# Approximate values from a learned model for possibly hypothetical materials

We ran ML-r²SCAN+rVV10 on Ba2In2AsF2 (space group Fd-3m) and found that its Drude plasma energy ħΩ_p is 2.70 eV.

We ran ML-hybrid DFT (HSE06) on the Mo-Cr-Ga compound Mo12CrGa23 (space group P1) and found that its estimated bandgap energy is 0.00 eV.

We ran ML-DFT (r2SCAN) on CsScS2 (cesium scandium sulfide) (space group Pc) and found that its shear modulus is 13.0 GPa.

When amorphous As66Ti21Mg13 oxide is calculated with ML-DFT (r2SCAN) (remark: a learned potential made the glass), the estimated band gap (tail states included) is 3.03 eV.

When the neutral N vacancy in Zn3AsN (space group Cmcm) (N-rich chemical potentials) is calculated with ML-DFT (r2SCAN), the ΔEf is 0.91 eV.

We ran ML-DFT (r2SCAN) on a dilute Ga impurity in fcc Zn and found that its ΔH_sol (elemental solute reference) is 0.18 eV.

We ran ML-DFT (r2SCAN) on the (110) surface of Sm2O2(CO3) (space group Cmcm) and found that its surface formation energy is 0.76 J/m2.

We ran ML-DFT (r2SCAN) on the La-Ir-Pd compound La5Ir4Pd (space group P4/mmm) and found that its estimated bandgap energy is 0.00 eV.

We ran ML-r²SCAN+rVV10 on the Ni(111)/1L SnO junction and found that its work of separation without relaxation is 1.76 J/m2.

When Sc3Al10Co12Mo2Ru2 (space group P3) is calculated with ML-DFT (r2SCAN), the bulk modulus B0 is 166 GPa.

We ran ML-r²SCAN+rVV10 with HSE06 band edges on a film of Ir(001) on corundum-structured In2O3(11−20) and found that its n-type Schottky barrier height is -0.24 eV.

When V3Ir deposited on AlN(0001) is calculated with ML-r²SCAN with HSE06 band edges (remark: this method failed a lab check), the n-type Schottky barrier height is 2.63 eV.

We ran ML-DFT (r2SCAN) on LuAgS2 (lutetium silver sulfide) (space group P212121) and found that its hole effective mass is 0.81 m_e.

We ran ML-r²SCAN+U on Li4Y3CrO8 (lithium yttrium chromium oxide) (space group C222) and found that its bulk modulus B0 is 119 GPa.

We ran ML-r²SCAN with HSE06 band edges on ZrRuSi on Ga2AsSb(110) (remark: this method failed a lab check) and found that its n-type Schottky barrier height is 0.04 eV.

We ran ML-r²SCAN+D3 on amorphous Si55Ga45 (remark: a learned potential made the glass) and found that its energy of formation is -0.49 eV per atom.